Predictions of a model fitted to DFT (not calculations).

[ML-r²SCAN+rVV10 with HSE06 band edges] orthorhombic yttrium fluoride (101)/orthorhombic tin monosulfide (100) heterointerface: valence offset (film less substrate) = -6.14 eV
[ML-r²SCAN+rVV10 with HSE06 band edges] Pnma Bi2S3(100) on Imma Zn2SnO4(101) [spinel (111)]: valence offset (film less substrate) = 0.47 eV
[ML-r²SCAN+rVV10 with HSE06 band edges] I-42d AgGaTe2(110) on P21/c Ba2Bi2O5(100): valence offset (film less substrate) = 1.55 eV
[ML-r²SCAN+rVV10 with HSE06 band edges] cubic chromium nitride (100)/titanium dioxide (101) (P42/mnm) heterointerface: valence offset (film less substrate) = 1.83 eV